Neural-network predictions for materials that may not exist (not calculations).

We ran ML-r2SCAN+rVV10 on AsSe2 (space group No. 15) and found that its G-modulus is 10.8 GPa.
We ran ML-r²SCAN on AgCu2Y3S6 (space group No. 157) and found that its G-modulus is 26.9 GPa.
When Ta2Nb2InSn3O12 (space group No. 44) is calculated with ML-r²SCAN, the G-modulus is 55 GPa.
When Na2B2W3TeO16 (space group No. 1) is calculated with ML-r²SCAN, the G-modulus is 60 GPa.